Properties predicted by machine learning (not first-principles results):

We ran ML-r2SCAN+rVV10 on glassy Ca–Sb–Te (8 at.% Ca, 15 at.% Sb and 77 at.% Te) (remark: a learned potential made the glass) and found that its formation energy is -0.08 eV/atom.
We ran ML-r2SCAN+rVV10 with HSE06 band edges on the tetragonal NbTe4 (100)/trigonal SrMg2Sb2 (0001) interface (remark: this method failed a lab check) and found that its E_c − E_F at the interface is 1.29 eV.
When LiLaS2 (I4_1/amd) is calculated with ML-r2SCAN, the electronic dielectric permittivity ε_el (r2SCAN meta-GGA) is 5.47.
We ran ML-r2SCAN+rVV10 on a film of L12 VRh3 (110) on rhombohedral Ca2PI (0001) (remark: this method failed a lab check) and found that its work of separation is 0.98 J m-2.
We ran ML-r2SCAN on LiTaO2(10-11) (P6_3/mmc) (from the bulk band edges) and found that its ionization energy is 3.82 eV.
When MnRuBi(100) (Pnma) is calculated with ML-r2SCAN, the work function φ is 4.02 eV.
When O vacancy in BiOF (P4/nmm) is calculated with ML-r2SCAN with HSE06 band edges (remark: further charges may be stable), the (0/−1) CTL above the VBM is 3.86 eV.
When amorphous Mg41As37S22 is calculated with ML-r2SCAN+rVV10 (remark: a learned potential made the glass), the E is 51.9 GPa.
We ran ML-RPBE on Dy5Co5Hg3B6(010) (Cmcm) and found that its CH3 adsorption energy (RPBE) is 0.76 eV.
When the (131) surface of CaRh (Cmcm) is calculated with ML-r2SCAN, the work function φ is 3.11 eV.
We ran ML-r2SCAN+rVV10 on indium sulfide bromide (Pmmn) and found that its effective hole mass is 1.03 m0.
We ran ML-r2SCAN on Ni7Ge(0001) (P31m) and found that its work function φ is 4.90 eV.
When the cubic PtAl (111)/tetragonal BiOCl (001) interface is calculated with ML-r2SCAN+rVV10 with HSE06 band edges (remark: this method failed a lab check), the E_c − E_F at the interface is -0.32 eV.
We ran an ML model of the study of adsorption in HSE06 (starting from r2SCAN's structures) on Pr2Rh2Al(22-1) (C2/c) and found that its HSE06 adsorption energy of O is -2.13 eV.
We ran ML-r2SCAN+U on Cs2VBr6 (Fm-3m) and found that its CBM effective mass is 2.8 m0.
We ran ML-r2SCAN+rVV10 on NiAl(110) on Nb2O5(100) (B-type pentoxide structure) (remark: this method failed a lab check) and found that its work of separation is 1.00 J m-2.
When a dilute Ti solute in V (P4132) is calculated with ML-r2SCAN, the ΔH_sol (elemental solute reference) is 0.32 eV.
We ran an ML model of a dielectric-dependent hybrid+SOC on the junction between β-In0.5Al0.5GaO3 and β-Al0.25In0.25Ga1.5O3, coherently strained to (010)-oriented β-Al0.25Ga1.75O3 (remark: this method failed a lab check) and found that its CBO (β-Al0.25In0.25Ga1.5O3 relative to β-Al0.5In0.5GaO3) is 0.12 eV.
When CsInSe2 (I-42d) is calculated with ML-HSE06 with spin-orbit coupling where it matters, over all directions, the CBM effective mass is 0.256 m0.
When Cs2RbMg2F7(001) (I4/mmm) is calculated with ML-r2SCAN, the ionization energy is 5.84 eV.
We ran ML-r2SCAN on a learned potential's paths on vacancy-mediated Eu self-diffusion in Eu6AlRhO12 (P2_1/c) (ion charge: 3, path: the easiest) and found that its diffusion barrier is 2.09 eV.
When a film of face-centered cubic Au (111) on cubic Cu3NbSe4 (110) is calculated with ML-r2SCAN+rVV10 (remark: this method failed a lab check), the work of separation is 0.94 J m-2.
When Ca12In4Ga6As10Pb8S15(0001) (R-3m) is calculated with ML-r2SCAN, the surface energy per unit area is 0.39 J m-2.
We ran an ML model of a dielectric-dependent hybrid+SOC on the junction between SrSnO3 and CaSnO3, coherently strained to (001)-oriented SrHfO3 (remark: this method failed a lab check) and found that its CBO (CaSnO3 relative to SrSnO3) is 0.21 eV.
When melt-quenched amorphous In–Sn–Ba (38 at.% In, 34 at.% Sn and 28 at.% Ba) is calculated with ML-r2SCAN (remark: a learned potential made the glass), the static dielectric constant is 22.0.
We ran ML-HSE06+SOC on In0.875Ga0.125As/AlAs0.4375Sb0.5625 on InAs(001) (remark: this method failed a lab check) and found that its CBO (AlAs0.4375Sb0.5625 relative to In0.875Ga0.125As) is 1.10 eV.
We ran ML-r2SCAN on CeSc3Mn9Ni4P8 (P4_2/mnm) and found that its electrical resistivity at 300 K is 116 μΩ·cm.
We ran ML-HSE06 on Ba2InTaO6 (C2/m) and found that its high-frequency dielectric constant is 4.11.
We ran ML-r2SCAN+rVV10 on the (-111) surface of K2SnSe3 (P-1) and found that its surface energy per unit area is 0.26 J m-2.
We ran ML-r2SCAN on CaNbSi3Ni5Rh (I4mm) and found that its bulk modulus B is 166 GPa.
When InCeP2O6(10-1) (P2_1) is calculated with ML-r2SCAN+rVV10, the ionization energy is 4.99 eV.
We ran ML-r2SCAN+rVV10 with HSE06 band edges on a S_Ra center in RaCdS2 (Pna2_1) (remark: further charges may be stable) and found that its (+1/0) CTL above the VBM is 0.69 eV.